Machine-learning estimates, not calculations

Crystal, Space group, Case, Method, Result
germanium (Ge), -, Cu_i–B_Ge, ML-HSE06, binding energy (positive if they attract) (B_Ge(-1) + Cu_i(+1) → B_Ge–Cu_i(0)) 0.39 eV
molybdenite (moly disulfide), "P63/mmc, no. 194", F_i–Sc_Mo, ML-predicted HSE06, binding energy (positive if they attract) (Sc_Mo(-2) + F_i(-1) → Sc_Mo–F_i(-3)) -0.48 eV
zinc monoxide (ZnO), -, Nb_Zn–I_O, ML-estimated HSE06, binding energy (positive if they attract) (I_O(+1) + Nb_Zn(+1) → I_O–Nb_Zn(+2)) -0.38 eV
2H-tungsten(IV) sulfide, "P63/mmc, no. 194", H_i–Sr_W, surrogate HSE06, binding energy (positive if they attract) (Fermi level at mid-gap) 1.64 eV
monoclinic ZrO2, P21/c, Sr on Zr's site next to interstitial O, ML-estimated HSE06, binding energy (positive if they attract) (Sr_Zr(-2) + O_i(0) → Sr_Zr–O_i(-2)) 0.62 eV
anatase (titanium(IV) oxide), -, W_Ti–Cl_O, estimated HSE06, binding energy (positive if they attract) (between neutral defects) 0.01 eV
3C-SiC, F-43m, B on Si's site next to Be on Si's site, surrogate HSE06, binding energy (positive if they attract) (B_Si(-1) + Be_Si(-2) → B_Si–Be_Si(-3)) -1.04 eV
beta-gallium sesquioxide, "C2/m, no. 12", La_Ga–La_Ga, surrogate HSE06, binding energy (positive if they attract) (La_Ga(0) + La_Ga(+1) → La_Ga–La_Ga(+1)) 0.18 eV
elemental silicon (Si), -, Na_i–Co_i, ML-predicted HSE06, binding energy (positive if they attract) (Co_i(+1) + Na_i(+1) → Co_i–Na_i(+2)) -0.28 eV
gallium(III) antimonide (GaSb), -, Mn_i–Te_Sb, surrogate HSE06, binding energy (positive if they attract) (Fermi level at mid-gap) 0.06 eV
ordered Hf0.5Zr0.5O2, "Pc, no. 7", "Si_Hf–C_Hf, ordered alloy structure", ML-predicted HSE06, binding energy (positive if they attract) (between neutral defects) 1.18 eV
gallium monoarsenide (GaAs), -, P_Ga–C_As, ML-estimated HSE06, binding energy (positive if they attract) (C_As(-1) + P_Ga(+1) → C_As–P_Ga(0)) 0.46 eV
zircon-type hafnium(IV) silicate, -, Vac_O–Ge_Si, surrogate HSE06, binding energy (positive if they attract) (Ge_Si(-2) + v_O(0) → Ge_Si–v_O(-2)) 1.63 eV
alpha-quartz SiO2, P3221, Mg on Si's site next to interstitial C, surrogate HSE06, binding energy (positive if they attract) (Mg_Si(0) + C_i(+2) → Mg_Si–C_i(+2)) 3.88 eV
gallium mononitride (GaN), -, S_N–P_Ga, surrogate HSE06, binding energy (positive if they attract) (P_Ga(0) + S_N(+1) → P_Ga–S_N(+1)) 0.91 eV
monoclinic HfO2, P21/c, Mg on Hf's site next to interstitial Cr, estimated HSE06, binding energy (positive if they attract) (Mg_Hf(-2) + Cr_i(+1) → Mg_Hf–Cr_i(-1)) 1.28 eV
aluminium nitride (AlN), -, B_Al–As_N, ML-HSE06, binding energy (positive if they attract) (As_N(+3) + B_Al(+1) → As_N–B_Al(+4)) 1.94 eV
sapphire (aluminum(III) oxide), -, S_O–As_O, ML-HSE06, binding energy (positive if they attract) (between neutral defects) 0.67 eV
bixbyite scandium sesquioxide, -, Cu_Sc–Ag_Sc, ML-predicted HSE06, binding energy (positive if they attract) (Ag_Sc(-1) + Cu_Sc(-1) → Ag_Sc–Cu_Sc(-2)) 0.65 eV
hexagonal boron nitride, -, Li_B–F_N, ML-estimated HSE06, binding energy (positive if they attract) (F_N(0) + Li_B(-2) → F_N–Li_B(-2)) 2.83 eV